# Estimates from a network trained on simulations for known or invented materials (not first-principles results)

We ran ML-hybrid DFT (HSE06) on triclinic Al₂Fe₂CoTeO₁₁ (P1, No. 1) and found that its estimated band-gap energy is 2.21 eV.